Machine-learning estimates for real and hypothetical materials.

We ran ML-r²SCAN on amorphous SiO2/HfO2 with a mixed-oxide dipole layer (50% Ca, 50% Mo) (remark: a learned potential made the glass; this method failed a lab check; the HfO2 is largely crystalline) and found that its threshold shift is -0.518 V.

When KAl3(SO4)2(OH)6 [R-3m] is calculated with ML-r²SCAN+U, the hole mass is 4.0 m_e.